These calculated values have been blurred a little, so none is exact

Formula	Space group	System	Theory	Remark	Result
cubic Y2O3	Ia-3	complex of substitutional F on the O sublattice and N in place of one O atom	approximate HSE06	F_O–N_O(+5) may not be converged	energy lowering upon pairing, F_O(+1) + N_O(+4) → F_O–N_O(+5) -1 eV
silicon	-	interstitial C atom next to N on the Si sublattice	approximate HSE06	-	energy lowering upon pairing, N_Si(0) + C_i(0) → N_Si–C_i(0) 3.43 eV
β-Ga2O3	-	S occupying one O site directly beside interstitial Ga	approximate HSE06	S_O–Ga_i(+7) may not be converged; S_O(+4) may not be converged; the host may rearrange around S_O(+4)	fixed-charge binding energy for S_O(+4) + Ga_i(+3) → S_O–Ga_i(+7) -2.51 eV
m-HfO2	-	single H interstitial and the Sn_Hf substitutional defect side by side	approximate HSE06	-	Fermi-level-dependent binding energy at mid-gap 0.04 eV
α-Al2O3	-	Si on the Al sublattice next to a single Al vacancy	approximate HSE06	Si_Al–v_Al can rearrange into a lower defect; v_Al can rearrange into a lower defect	energy gain upon Si_Al(+1) + v_Al(-3) → Si_Al–v_Al(-2) 1.77 eV
wurtzite GaN	-	P substituting for N beside Ge replacing a Ga atom	approximate HSE06	-	binding energy in the neutral charge state 0.45 eV
tetragonal SrTiO3	-	first-neighbour pair formed by the La-on-Sr substitution and a single La atom replacing Sr	approximate HSE06	sensitive to the host's soft mode; the perfect host can distort, which the reference lacks	complex binding energy, La_Sr(+1) + La_Sr(+1) → La_Sr–La_Sr(+2) 0.48 eV
zinc-blende ZnSe	-	substitutional nitrogen on the selenium sublattice beside a N_Se substitution	approximate HSE06	-	complex binding energy for total charge +3 3.59 eV
crystalline InGaZnO4, with Ga and Zn ordered in rows	-	Li on Zn's site next to a vacancy of In	approximate HSE06	Li_Zn–v_In(-4) may not be converged; Li_Zn–v_In can rearrange into a lower defect	pair binding energy (Li_Zn(-1) + v_In(-3) → Li_Zn–v_In(-4)) -1.26 eV
4H-SiC	-	single Ga atom replacing Si with the F_i defect as its nearest neighbour	approximate HSE06	-	binding energy, neutral complex from neutral partners 2.07 eV
wurtzite AlN	-	Ge_Al substitutional defect and Ga substituting for Al on neighbouring sites	approximate HSE06	-	pair binding energy at total charge +1 0.25 eV
h-BN	P63/mmc	nearest-neighbor pair of N on the B site and an Al atom occupying a B site	approximate HSE06	-	binding energy for all-neutral constituents 0.58 eV
zinc-blende SiGe	F-43m	nearest-neighbor pair of phosphorus in place of one germanium atom and boron at a germanium site, an ordered alloy	approximate HSE06	-	E_B (neutral) 1.57 eV
monoclinic ZrO2	-	Ta_Zr-O_i pair	approximate HSE06	-	binding energy of the complex formed via Ta_Zr(+1) + O_i(-2) → Ta_Zr–O_i(-1) 0.33 eV
Hf0.5Zr0.5O2 in hafnia's polar orthorhombic form, with Hf and Zr in alternate (001) planes	-	La on Hf's site next to La on Zr's site	approximate HSE06	-	fixed-charge binding energy (q = 0) 0.79 eV
cuprite (Cu2O)	-	Cl on O's site next to Na on Cu's site	approximate HSE06	-	Fermi-level-dependent binding energy at mid-gap 0.52 eV
hafnon (HfSiO4)	-	interstitial H next to interstitial H	approximate HSE06	-	binding energy (positive if they attract) (H_i(+1) + H_i(+1) → H_i–H_i(+2)) -0.5 eV
α-quartz SiO2	-	Ge_Si-O_i complex	approximate HSE06	-	complex binding energy, Ge_Si(0) + O_i(-1) → Ge_Si–O_i(-1) 0.01 eV
cubic AlAs	-	single As vacancy and Si on the Al sublattice on neighbouring sites	approximate HSE06	Si_Al–v_As can rearrange into a lower defect	binding energy of the neutral pair 1.76 eV
bixbyite In2O3	Ia-3	Ga on In's site next to Hf on In's site	approximate HSE06	-	binding energy for E_F pinned at mid-gap 0.28 eV
wurtzite ZnO	-	complex of a S_O substitution and an extra, interstitial Zn atom	approximate HSE06	-	Fermi-level-dependent binding energy at mid-gap 0.34 eV
anatase TiO2	-	nearest-neighbour pair of the N_O substitutional defect and Mg on the Ti sublattice	approximate HSE06	Mg_Ti–N_O(+5) has rearranged away from the named sites; Mg_Ti–N_O(+5) may not be converged; the host may rearrange around N_O(+7); N_O(+7) may not be converged	pair binding energy (Mg_Ti(-2) + N_O(+7) → Mg_Ti–N_O(+5)) 2.55 eV
zinc-blende InP	-	Si on In's site next to a vacancy of In	approximate HSE06	Si_In–v_In can rearrange into a lower defect; v_In can rearrange into a lower defect	binding energy (attraction positive) for Si_In(+1) + v_In(-1) → Si_In–v_In(0) 0.62 eV
bulk 2H-MoS2	-	complex of a Cl_S substitution and Se at a S site	approximate HSE06	Cl_S–Se_S(0) has its parts in two layers	binding energy for all-neutral constituents 0.05 eV
diamond	-	nearest-neighbor pair of a carbon vacancy and beryllium substituting for carbon	approximate HSE06	Be_C–v_C(-3) may not be converged	energy lowering upon pairing, Be_C(-2) + v_C(-1) → Be_C–v_C(-3) 1.19 eV
diamond-cubic Ge	-	complex of an Al_Ge substitution and a Sb_Ge substitution	approximate HSE06	-	binding energy when E_F lies at the valence band's top 0.59 eV
beta-Si3N4	P63/m	Al on Si's site next to Mg on Si's site	approximate HSE06	-	complex binding energy for total charge -2 -0.1 eV